Estimated by a model fitted to DFT

[surrogate r²SCAN+rVV10] orthorhombic V2B3(010) deposited on D019 Ti3Al(0001): interface separation energy = 4.8 J m-2
[surrogate r²SCAN+rVV10] hexagonal V2AlC(0001) deposited on tetragonal GeO2(100) (remark: this method failed a lab check: work of separation): interface separation energy = 4.2 J m-2
[surrogate r²SCAN+rVV10] I4/mcm Mo5Si3(110) on I23 Bi12SiO20(100) (remark: this method failed a lab check: work of separation): interface separation energy = 2.2 J m-2
[surrogate r²SCAN+rVV10] hexagonal MoP(10-11) deposited on tetragonal AgGaSe2(103) (remark: this method failed a lab check: work of separation): interface separation energy = 1.6 J m-2
[surrogate r²SCAN+rVV10] Cmcm TiSi2(001) on Pmc21 AlInN2(010) [wurtzite (10-10)] (remark: this method failed a lab check: work of separation): interface separation energy = 2.1 J m-2
[surrogate r²SCAN+rVV10] Pnma YAlO3(100) on R-3c LaAlO3(10-14): interface separation energy = 4 J m-2
[surrogate r²SCAN+rVV10] body-centered cubic W(110) deposited on trigonal MgCl2(0001) (remark: this method failed a lab check: work of separation): interface separation energy = 0.2 J m-2
[surrogate r²SCAN+rVV10] orthorhombic MgGeN2(010) deposited on monoclinic HfZrO4(10-2) [ferroelectric hafnia (210)]: interface separation energy = 1.6 J m-2